monoclinic Ta5ScO14 (C2), (010) slab | ML-r²SCAN | E_vac − E_VBM 7.4 eV
tetragonal MgSiP2 (P-4m2), (210) slab | ML-r2SCAN+rVV10 | E_vac − E_VBM 5.4 eV
orthorhombic AtGaSe2 (Pna2_1), (010) slab | ML-r²SCAN | E_vac − E_VBM 5.8 eV
tetragonal Mn3Mg2Ba2KAs5 (P4/nmm), (100) slab | ML-r2SCAN+rVV10 | E_vac − E_VBM 3.6 eV
tetragonal NaNpO5C (P-4), (100) slab | ML-r²SCAN | E_vac − E_VBM 5.1 eV
monoclinic ScNa3F6, (001) slab | ML-r²SCAN | E_vac − E_VBM 8.0 eV
rhombohedral FeBrF2 (R-3m), (0001) slab | ML-r2SCAN+rVV10 | E_vac − E_VBM 7.2 eV
cubic TaCs3Te4 (I-43m), (110) slab | ML-r2SCAN+rVV10 | E_vac − E_VBM 4.1 eV
rhombohedral BSe (R-3m), (0001) slab | ML-r2SCAN+rVV10 | E_vac − E_VBM 5.4 eV
monoclinic Sr5BaTe6 (C2/m), (131) slab | ML-r2SCAN+rVV10 | E_vac − E_VBM 4.7 eV
Cs2Ti2O5 (C2/m), (100) surface | ML-r²SCAN | E_vac − E_VBM 3.8 eV
orthorhombic SnZnCu2S4 (Pmc2_1), (110) slab | ML-r²SCAN | E_vac − E_VBM 5.1 eV